Machine-learning estimates, not calculations

- diamond cubic Si, Mg_Si-Cr_i complex: ML-estimated HSE06 complex binding energy for total charge 0 1.55 eV
- m-ZrO2, nearest-neighbor pair of substitutional Li on the Zr sublattice and As on the O site: ML-predicted HSE06 reaction energy gain for As_O(0) + Li_Zr(-3) → As_O–Li_Zr(-3) 0.94 eV
- bixbyite In2O3, Sb atom occupying an In site beside substitutional Hf on the In sublattice: estimated HSE06 binding energy for E_F pinned at the host's own trapped hole's level -0.63 eV
- diamond-cubic Ge (Fd-3m), substitutional In on the Ge site directly beside a single Mg atom replacing Ge: ML-HSE06 defect-pair binding energy for In_Ge(-1) + Mg_Ge(-2) → In_Ge–Mg_Ge(-3) -0.93 eV